Approximate values from a learned model for known or invented materials (not first-principles results):

compound  space group  case  theory  remark  result
Pd9Ge2S2  Cmmm  -  ML-r2SCAN meta-GGA  -  enthalpy of formation -0.35 eV atom⁻¹
SrHf0.5Sn0.5O3/LaScO3 heterostructure, pseudomorphic on LaAl0.25Sc0.75O3(001)  -  -  an ML model of a dielectric-dependent hybrid + spin-orbit coupling  this method failed a lab check  valence band offset of SrHf0.5Sn0.5O3 with respect to LaScO3 -0.70 eV
Pd(001) deposited on Ta-terminated Ta2AlC(0001)  -  -  ML-r2SCAN+rVV10  this method failed a lab check  interfacial work of separation 5.79 J/m2
amorphous IGTO (Sn:In:Ga = 45:36:19)  -  -  ML-r2SCAN+rVV10  a learned potential made the glass  density 6.51 g/cm3
Cs3SiAsH19I10  C2/c, no. 15  -  ML-HSE06 hybrid DFT  -  predicted band-gap energy 3.20 eV
Lu2Sc2O4(OH)2Se  R-3m  -  ML-r2SCAN meta-GGA  -  modulus of elasticity in shear 54 GPa
In2AgLa  Cmcm, no. 63  neutral vacant silver site (Va_{Ag}), Ag-rich  ML-r2SCAN meta-GGA  -  formation enthalpy 0.73 eV
AlRh2(001) slab  Immm, no. 71  -  ML-r2SCAN+rVV10  -  electron work function 4.75 eV
amorphous Si33.1Zr7.8O13.6N45.5  -  -  ML-r2SCAN+rVV10  a learned potential made the glass  Young's modulus 190 GPa
monolayer GeS on graphite  -  -  ML-r2SCAN+rVV10  -  unrelaxed work of separation W_sep 0.33 J/m2
Al2La2P3(110) slab  Pnnm, no. 58  -  ML-r2SCAN meta-GGA  -  surface energy 0.90 J/m2
Ca impurity in HCP Co at T = 900 K  -  -  ML-r2SCAN meta-GGA  -  grain boundary segregation free energy -1.33 eV
amorphous Zn-Ga-Ca-W-O (cation ratio Zn:Ga:Ca:W = 75:9:9:7)  -  -  ML-r2SCAN+rVV10  a learned potential made the glass  density 5.53 g/cm3
Sn2Sr4N(100) slab  I41/amd, no. 141  -  ML-r2SCAN meta-GGA  -  electron work function 2.68 eV
FeTiO3  C2/c  (110) surface, from the bulk band edges  ML-HSE06 hybrid DFT  -  ionization potential (IP) 5.56 eV
La2GaCo3(11-21) slab  P6/mmm, no. 191  -  ML-r2SCAN meta-GGA  -  surface energy 1.03 J/m2
Ba5Ge2Bi  I4/mcm, no. 140  -  ML-r2SCAN meta-GGA  -  plasma frequency 0.39 eV
HfNa2S2(0001) slab  R-3m, no. 166  -  ML-r2SCAN meta-GGA  -  electron work function 3.42 eV
NaSrO3  C2, no. 5  vacant sodium site (Va_{Na}), in the growth that favours it most  ML-r2SCAN with HSE06 band edges  further charges may be stable  formation energy for E_F in the middle of the band gap -0.22 eV
CuO  P63mc, no. 186  oxygen self-interstitial (O_{i})  ML-r2SCAN with HSE06 band edges  further charges may be stable  donor level (+/0) above E_v 0.64 eV
Ir6AlSc17O36  P1, no. 1  -  ML-r2SCAN meta-GGA  -  enthalpy of formation -3.01 eV atom⁻¹
AuLa2Co3  P4/mmm  -  ML-r2SCAN meta-GGA  -  plasma frequency 2.63 eV
Li3PO4  Pmn21  C on O's site  ML-HSE06 hybrid DFT  further charges may be stable  donor level (+/0) above E_v 2.57 eV
a-Ca0.5La0.5O1.07N0.12–GaN interface  -  -  ML-r2SCAN with hybrid band edges  a learned potential made the glass; this method failed a lab check  conduction band offset (CBO, Ca0.5La0.5O1.07N0.12 relative to GaN) 0.90 eV